Estimates, from a fitted model

# ML-estimated band gap E_g [eV]; ML-estimated thermal conductivity [W/(cm K)]; ML-estimated Debye temperature θ_D [K]
Mn₂In₂Te₂O₉: 3.09 0.020 316
Na₃BAs₂: 1.90 0.022 222
CdCl₁.₉₈Co₀.₀₂ (R3̄m): 5.73 0.017 183
Bi2Te2.5S0.5: 0.25 0.010 164
LaO₀.₄S₀.₆Br: 3.95 0.016 226
Cu6Ge5.4H12C0.6O24: 3.67 0.033 419
CsHf₀.₇₆W₁.₂₄O₆: 3.62 0.018 294
BTe₂: 1.17 0.045 176
LiGa₀.₇₄In₀.₂₆Te₂: 1.85 0.026 187
K3Ta2PS11: 2.27 0.010 199
Ge₀.₉₅Si₀.₀₅O₂: 4.98 0.12 424
K₃SeBr: 2.99 0.015 188
Ba₂Mn₃P₄H₂O₁₆: 5.31 0.017 400
GdNiSb: 0.24 0.025 299
HgY2S4: 1.96 0.019 229
BaTaO₂H: 1.80 0.035 325
RbCd₄In₅S₁₂: 2.34 0.015 217
MgRuO₃: 0.44 0.066 541
K2TmAg6AsSe8: 1.12 0.0026 165
Na₃InCl₆: 4.55 0.011 214
Mo₂OF₈: 1.87 0.013 238
Ni₀.₉₈Cu₀.₀₂O: 3.63 0.24 585
Zn₀.₉₂Cd₀.₀₈Se: 2.55 0.059 266
CaBClO2 (C2/m): 6.85 0.039 412